Neural-network predictions for possibly hypothetical materials:

According to ML-r2SCAN, against HSE06's band edges, Li_Zn in zinc(II) oxide (P6₃mc, No. 186) has a deepest defect energy level (above the VBM or below the CBM, whichever is closer) of 0.433 eV.

According to ML-r2SCAN+rVV10, against HSE06's band edges, interstitial H in Hf2N2Te (P21/m) has a deepest defect energy level (above the VBM or below the CBM, whichever is closer) of 0.359 eV.

At the ML-r2SCAN+rVV10, against HSE06's band edges level, Au_Mg in Mg₂BeTe₃ (Cmc2₁, No. 36) shows a deepest defect energy level (above the VBM or below the CBM, whichever is closer) of 0.92 eV.

According to ML-r2SCAN, against HSE06's band edges, v_O in barium metatantalate (P3̄1m, No. 162) has a deepest defect energy level (above the VBM or below the CBM, whichever is closer) of 2.09 eV.

According to ML-r2SCAN, against HSE06's band edges, Mgᵢ in Hf₃ThO₈ (P1̄, No. 2) has a deepest defect energy level (above the VBM or below the CBM, whichever is closer) of 0.89 eV.

At the ML-r2SCAN, against HSE06's band edges level, Caᵢ in Zn₂ZrO₄ (C2/m, No. 12) shows a deepest defect energy level (above the VBM or below the CBM, whichever is closer) of 0.70 eV.

According to ML-r2SCAN, against HSE06's band edges, Sc on Hf's site in Sr2HfO4 (P42/ncm) has a deepest defect energy level (above the VBM or below the CBM, whichever is closer) of 1.18 eV.

At the ML-r2SCAN, against HSE06's band edges level, In_Si in Ag₂CdSiTe₄ (Pna2₁, No. 33) shows a deepest defect energy level (above the VBM or below the CBM, whichever is closer) of 0.170 eV.

At the ML-r2SCAN, against HSE06's band edges level, Al_Zn in NaZnTaO₄ (I4̄, No. 82) shows a deepest defect energy level (above the VBM or below the CBM, whichever is closer) of 0.84 eV.

According to ML-r2SCAN, against HSE06's band edges, Pb_Se in ZnBe₃Se₄ (Pmn2₁, No. 31) has a deepest defect energy level (above the VBM or below the CBM, whichever is closer) of 1.77 eV.

At the ML-r2SCAN+rVV10, against HSE06's band edges level, As_S in Cd₄SeS₃ (Pmn2₁, No. 31) shows a deepest defect energy level (above the VBM or below the CBM, whichever is closer) of 0.94 eV.

At the ML-r2SCAN, against HSE06's band edges level, interstitial Mn in Tl2BeGeSeS3 (Cm) shows a deepest defect energy level (above the VBM or below the CBM, whichever is closer) of 0.55 eV.

At the ML-r2SCAN, against HSE06's band edges level, interstitial Cl in LiAlC (F-43m) shows a deepest defect energy level (above the VBM or below the CBM, whichever is closer) of 0.466 eV.

According to ML-r2SCAN, against HSE06's band edges, Hᵢ in Cu₂CdGeSeS₃ (Cm, No. 8) has a deepest defect energy level (above the VBM or below the CBM, whichever is closer) of 0.342 eV.

At the ML-r2SCAN, against HSE06's band edges level, Yᵢ in YAl₇N₈ (Cm, No. 8) shows a deepest defect energy level (above the VBM or below the CBM, whichever is closer) of 1.43 eV.

At the ML-r2SCAN, against HSE06's band edges level, Hᵢ in SrLaGa₃O₇ (Cmm2, No. 35) shows a deepest defect energy level (above the VBM or below the CBM, whichever is closer) of 1.12 eV.